Approximate values from a learned model for materials that may not exist (not simulated directly):

amorphous SiO2/HfO2 stack with an oxide layer whose cations are 50% aluminum and 50% zirconium; ML-r2SCAN meta-GGA (remark: a learned potential made the glass; this method failed a lab check; the HfO2 is largely crystalline); Vth change: 0.038 V
amorphous SiO2/HfO2 with an oxide layer of 50% W and 50% Yb; ML-r2SCAN meta-GGA (remark: a learned potential made the glass; this method failed a lab check; the HfO2 is largely crystalline); Vth change: -0.102 V
amorphous SiO2/HfO2 stack with an oxide layer whose cations are 50% europium and 50% samarium; ML-r2SCAN meta-GGA (remark: a learned potential made the glass; this method failed a lab check; the HfO2 is largely crystalline); Vth change: -0.466 V
amorphous SiO2–HfO2 dielectric stack whose thallium oxide interlayer contains 10.9×10¹⁴ cations per square centimetre; ML-r2SCAN meta-GGA (remark: a learned potential made the glass; this method failed a lab check; the HfO2 is largely crystalline); Vth change: -1.157 V
amorphous SiO2/HfO2 with an oxide layer of 50% Ce and 50% V; ML-r2SCAN meta-GGA (remark: a learned potential made the glass; this method failed a lab check; the HfO2 is largely crystalline); Vth change: -0.439 V
amorphous SiO2/HfO2 stack with an oxide layer whose cations are 75% uranium and 25% niobium; ML-r2SCAN meta-GGA (remark: a learned potential made the glass; this method failed a lab check; the HfO2 is largely crystalline); Vth change: -0.248 V
amorphous SiO2/HfO2 with an oxide layer of 75% Ti and 25% Pa; ML-r2SCAN meta-GGA (remark: a learned potential made the glass; this method failed a lab check; the HfO2 is largely crystalline); Vth change: -0.118 V
amorphous SiO2/HfO2 with an oxide layer of 75% Ba and 25% Sn; ML-r2SCAN meta-GGA (remark: a learned potential made the glass; this method failed a lab check; the HfO2 is largely crystalline); Vth change: -1.099 V
a-SiO2/a-HfO2 heterostructure with a ternary oxide interlayer of 50 cation% Mg and 50 cation% Zr at a cation sheet density of 3.6×10¹⁴ cm⁻²; ML-r2SCAN meta-GGA (remark: a learned potential made the glass; this method failed a lab check; the HfO2 is largely crystalline); Vth change: -0.186 V
amorphous SiO2/HfO2 stack with an oxide layer whose cations are 50% actinium and 50% yttrium; ML-r2SCAN meta-GGA (remark: a learned potential made the glass; this method failed a lab check; the HfO2 is largely crystalline); Vth change: -0.518 V
amorphous SiO2/HfO2 with an oxide layer of 75% Dy and 25% Lu; ML-r2SCAN meta-GGA (remark: a learned potential made the glass; this method failed a lab check; the HfO2 is largely crystalline); Vth change: -0.346 V
amorphous SiO2/HfO2 with an oxide layer of 75% Ta and 25% La; ML-r2SCAN meta-GGA (remark: a learned potential made the glass; this method failed a lab check; the HfO2 is largely crystalline); Vth change: -0.264 V